Approximate values: calculated results with some random noise added.

Result for Y on Al's site next to a vacancy of O in alpha-Al2O3 (R-3c), approximate DFT (r2SCAN) level, lowest total energy found for defects 4.16 Å apart minus that of the nearest pair in the +2 charge state: 0.30 eV.
Going by approximate DFT (r2SCAN), the lowest total energy found for defects 4.56 Å apart minus that of the nearest pair in the 0 charge state for a Hf–Ti defect pair (Hf_Zr–Ti_Zr) in monoclinic zirconium(IV) oxide should be 0.2 eV.
Using approximate DFT (r2SCAN), we find that the lowest total energy found for defects 4.56 Å apart minus that of the nearest pair in the +1 charge state for a Hf–Nb defect pair (Hf_Zr–Nb_Zr) in monoclinic zirconium(IV) oxide is 0.21 eV.
If you need the lowest total energy found for defects 4.56 Å apart minus that of the nearest pair in the +4 charge state for a Si–Sn defect pair (Si_Zn–Sn_Zn) in ZnO (zinc monoxide) (remark: Si_Zn–Sn_Zn(+4) may not be converged), approximate DFT (r2SCAN) gives -0.07 eV.
